Estimated by a model fitted to DFT

- zinc-blende GaAs, 1NN complex of interstitial C with Ga at a site normally held by As: ML-predicted HSE06 binding energy for Ga_As(0) + C_i(+1) → Ga_As–C_i(+1) 1.74 eV
- 4H-SiC, nearest-neighbor pair of a H_i interstitial and zinc substituting for carbon: surrogate HSE06 binding energy in the neutral charge state 3.1 eV